Machine-learning estimates, not calculations

1. NiTe₂(0001) deposited on TaTe₂(201̄): ML-estimated r2SCAN+rVV10 separation work 0.42 J/m^2
2. Hf₂Si(001) deposited on AuZn(110): ML-estimated r2SCAN+rVV10 separation work 3.72 J/m^2
3. Ti₂AlC(0001) deposited on Ta₆S(101̄): ML-estimated r2SCAN+rVV10 separation work 4.03 J/m^2
4. R-3m Ca2PI(10-14) on Ima2 Ba2In2O5(100): ML-estimated r2SCAN+rVV10 separation work 1.08 J/m^2
5. K(110)–Ta₂Si(101) interface: ML-estimated r2SCAN+rVV10 (remark: this method has passed no lab check, and failed one on pairs that react) ideal work of separation (W_sep) 0.96 J/m^2
6. Cu₂O(110) deposited on NbFeSb(110): ML-estimated r2SCAN+rVV10 separation work 2.29 J/m^2
7. Fm-3m Rh2P(111) on Pm-3m YB6(111): ML-estimated r2SCAN+rVV10 separation work 2.18 J/m^2
8. BaPd(010) deposited on P(010): ML-estimated r2SCAN+rVV10 (remark: this method failed a lab check: work of separation) separation work 1.05 J/m^2
9. NbO(100) deposited on GaSb(100): ML-estimated r2SCAN+rVV10 (remark: this method failed a lab check: work of separation) separation work 2.51 J/m^2
10. Ce(111)–rutile-structured TiO₂(110) interface: ML-estimated r2SCAN+rVV10 (remark: this method failed a lab check: a work of adhesion's change between two substrates) ideal work of separation (W_sep) 2.78 J/m^2
11. TaC(100) deposited on Na₃OCl(110): ML-estimated r2SCAN+rVV10 (remark: this method failed a lab check: work of separation) separation work 0.52 J/m^2
12. R-3m BaGeF6(01-12) on F-43m ZnSe(110): ML-estimated r2SCAN+rVV10 separation work 0.36 J/m^2